{"compound": "ZnCa₄O₅", "space_group": "R-3m", "method": "ML-HSE06", "electronic permittivity": 3.60}